Surrogate-model predictions

The -1 state of the Se_C–V_C complex in C (diamond-cubic) was studied in ML-r2SCAN, where its migration barrier equals 8.62 eV.
Within ML-predicted HSE06, the V_O-V_Zr complex in monoclinic ZrO2 (remark: shallow levels aren't counted) is found to have a transition level above valence band (-2/-3) of 4.97 eV.
The nearest-neighbour pair of an interstitial Cr atom and the S_Si substitutional defect in 4H-SiC was studied in ML-HSE06 (remark: shallow levels aren't counted), where its transition level above valence band (+1/0) equals 2.36 eV.
Within surrogate HSE06, an interstitial Cr atom and Re on the Si sublattice on neighbouring sites in diamond cubic Si (Fd-3m) is found to have an association energy for Re_Si(+2) + Cr_i(+1) → Re_Si–Cr_i(+3) of -0.16 eV.